crystal & symmetry & theory & lowest plasma frequency ωp [eV] \\
\hline
BeZrFe4 & C2/m & ML-r²SCAN & 3.40 \\